According to ML-r²SCAN, Ac₂Ag₃Al₅ (P4mm) has a predicted VBM–CBM gap of 0.00 eV.

According to ML-revTPSS, ScFe4Ni4Ir7 (I4/mmm) has a predicted VBM–CBM gap of 0.00 eV.

According to ML-r²SCAN, La₇U₈AlZn₁₆Sb₁₆O₁₆ (P1̄) has a predicted VBM–CBM gap of 0.00 eV.

At the ML-PBEsol level, La₅AlTe₄ (I4̄m2) shows a predicted VBM–CBM gap of 0.00 eV.

According to ML-r²SCAN, NaPt3Ga2 (P6/mmm) has a predicted VBM–CBM gap of 0.00 eV.

At the ML-r²SCAN level, Mg₂Zr₄Al₂Zn₈In (P1) shows a predicted VBM–CBM gap of 0.00 eV.

At the ML-r²SCAN level, Ca₃MgSc₆Ge₂ (Pmm2) shows a predicted VBM–CBM gap of 0.00 eV.

At the ML-r2SCAN+rVV10 level, Ca12TeSe2S3O6 (P212121) shows a predicted VBM–CBM gap of 2.68 eV.

According to ML-r2SCAN+rVV10, SrAuN (C2/m) has a predicted VBM–CBM gap of 0.00 eV.

At the ML-r²SCAN level, Ca₄Ga₂Si₂Se₁₁ (C2) shows a predicted VBM–CBM gap of 2.46 eV.

According to ML-r²SCAN, ordered Cs₀.₈₇₅Rb₀.₁₂₅NbMoO₆ (P222₁) has a predicted VBM–CBM gap of 3.01 eV.

At the ML-r2SCAN+rVV10 level, Mg₅Bi₄Ge₂Te₁₃ (P1̄) shows a predicted VBM–CBM gap of 0.83 eV.

According to ML-r²SCAN, Pb₂ZrSnO₆ (C2/m) has a predicted VBM–CBM gap of 2.95 eV.

At the ML-r²SCAN level, Ti₃Pt₂Cu₃ (P6̄2m) shows a predicted VBM–CBM gap of 0.00 eV.

According to ML-r²SCAN, ZrRh₂Pd (P4/mmm) has a predicted VBM–CBM gap of 0.00 eV.

According to ML-r²SCAN, Y₃WAl₃Ge₂ (P6̄2m) has a predicted VBM–CBM gap of 0.00 eV.